Approximate values from a learned model for materials that may not exist (not simulated directly)

We ran ML-DFT (PBEsol) on Sr₃Ni₂H₉ (#164) and found that its bulk modulus is 65 GPa.
When CaLa3I3 (I4132) is calculated with ML-r2SCAN+rVV10, the bulk modulus is 32.2 GPa.
When AgCa₂HO₃ (#71) is calculated with ML-r2SCAN meta-GGA, the bulk modulus is 88 GPa.
We ran ML-r2SCAN meta-GGA on Mn₅AlGa₂Ge₂ (#63) and found that its bulk modulus is 84 GPa.
We ran ML-r2SCAN+rVV10 on Na₃CePu₂Se₆ (#12) and found that its bulk modulus is 41.1 GPa.
We ran ML-r2SCAN meta-GGA on YBiGaAlO₆ (#4) and found that its bulk modulus is 191 GPa.
We ran ML-r2SCAN+rVV10 on Cu₃TaS₄ (#121) and found that its bulk modulus is 80 GPa.
When MgRhIn₂ (#123) is calculated with ML-r2SCAN meta-GGA, the bulk modulus is 89 GPa.
We ran ML-r2SCAN meta-GGA on Mg₃Ta₂Ti₃Rh₂I₂O₁₄ (#5) and found that its bulk modulus is 90 GPa.
When K2Mn3Te4 (Ibam) is calculated with ML-r2SCAN+rVV10, the bulk modulus is 22.0 GPa.
We ran ML-r2SCAN meta-GGA on La₂Fe₃B₃S₁₂ (#12) and found that its bulk modulus is 60 GPa.
When Y₁₅Cu₆Pd₃₅Rh₄ (#38) is calculated with ML-r2SCAN meta-GGA, the bulk modulus is 136 GPa.